# Predictions of a model fitted to DFT for real and hypothetical materials (not simulated directly)

- a-Al₀.₄₄Sn₀.₁₃Ge₀.₁₈Se₀.₂₅: ML-DFT-r2SCAN (remark: a learned potential made the glass) static relative permittivity 16.2
- a-B₀.₇₂W₀.₂₈O₁.₉₂: ML-DFT-r2SCAN (remark: a learned potential made the glass) static relative permittivity 5.84
- amorphous Ta43Se42Te15: ML-DFT-r2SCAN (remark: a learned potential made the glass) static relative permittivity 18.5
- a-Sr₀.₅₆Ta₀.₄₄O₁.₆₆: ML-DFT-r2SCAN (remark: a learned potential made the glass) static relative permittivity 13.8
- a-Sn₀.₅₂Hf₀.₂₄Al₀.₁₇Ga₀.₀₇O₁.₈₈: ML-DFT-r2SCAN (remark: a learned potential made the glass) static relative permittivity 14.5
- amorphous Ge19Sn6Se54Te21: ML-DFT-r2SCAN (remark: a learned potential made the glass) static relative permittivity 12.8
- a-Ta₀.₂P₀.₃₉N₀.₁₄H₀.₂₇ (2.168 g/cm3): ML-DFT-r2SCAN (remark: a learned potential made the glass) static relative permittivity 15.2
- a-Zr₀.₄₂Si₀.₂₆Mg₀.₁₇Hf₀.₁₅O₁.₈₃: ML-DFT-r2SCAN (remark: a learned potential made the glass) static relative permittivity 14.7